Task: estimate the ML-r2SCAN meta-GGA result for Ba₂CaMg₄Mn₂N₆(010) surface [Cm].
Answer: specific surface energy 1.0 J/m2

Q: What does ML-r2SCAN meta-GGA give for Ti₅B₂As(103) surface [I4/mcm]?
A: The specific surface energy is 2.3 J/m2.

Q: What does ML-r2SCAN meta-GGA give for Pd₄Ge(011) surface [P-1]?
A: The specific surface energy is 1.4 J/m2.

Q: What does ML-r2SCAN meta-GGA give for Cr₂CS₄(0001) surface [R-3m]?
A: The specific surface energy is 0.1 J/m2.

Q: What does ML-r2SCAN meta-GGA give for Nb₁₅MoB₁₆(111) surface [Cmm2]?
A: The specific surface energy is 3.2 J/m2.

Task: estimate the ML-r2SCAN meta-GGA result for the (110) surface of Sc2ZrTi2N5 [I4/mmm].
Answer: specific surface energy 1.4 J/m2

Q: What does ML-r2SCAN meta-GGA give for Bi₄Sb₃S(001) surface [Pm]?
A: The specific surface energy is 0.2 J/m2.

Task: estimate the ML-r2SCAN meta-GGA result for the (111) surface of Pt4SnSb3 [Pmm2].
Answer: specific surface energy 0.8 J/m2

Q: What does ML-r2SCAN+U give for the (100) surface of Fe2O3 [Pbcn]?
A: The specific surface energy is 1.2 J/m2.

Task: estimate the ML-r2SCAN meta-GGA result for the (001) surface of Al3Fe4GePd2Se10 [I-42m].
Answer: specific surface energy 0.4 J/m2

Task: estimate the ML-DFT (PBEsol) result for V₃Ti₂Si₃(21-30) surface [P6₃/mcm].
Answer: specific surface energy 2.7 J/m2

Q: What does ML-r2SCAN meta-GGA give for Y₃InO₆(11-23) surface [R-3]?
A: The specific surface energy is 1.4 J/m2.